ML estimates for known or invented materials (not calculations)

We ran ML-r2SCAN+rVV10 with HSE06 band edges on Pmmn CuTe(001) on C2/c Li3TaO4(001) (remark: this method failed a lab check) and found that its electron barrier is 3.4 eV.
We ran ML-r2SCAN on Ca₄₄Y₂₅Si₃₁ metallic glass (remark: a learned potential made the glass) and found that its formation energy is -0.3 eV/atom.
We ran ML-r2SCAN on Ta₂Al₂BeO₉(010) (space group Cc) and found that its surface energy is 1.6 J/m².
When La₄As₃Se (space group I4/mmm) is calculated with ML-r2SCAN+rVV10, the shear modulus is 45 GPa.
When the strontium sulfide (100)/La₂TiO₅(001) interface is calculated with ML-r2SCAN+rVV10 with HSE06 band edges, the valence offset (film less substrate) is 1.4 eV.
We ran ML-r2SCAN on ScSrSi₄ (space group Pbam) and found that its shear modulus is 50 GPa.
We ran ML-r2SCAN+rVV10 on Bi₂PdTh₄As (space group P4/mmm) and found that its energy of formation is -0.9 eV per atom.
When Cu₂TlF₄ (space group P3m1) is calculated with ML-r2SCAN+rVV10, the plasma frequency is 1.3 eV.